# Neural-network predictions (not first-principles results)

bilayer ReTiSe4 was studied in ML-r²SCAN+rVV10 (remark: this method failed a lab check), where its work of separation W_sep equals 0.345 J m⁻².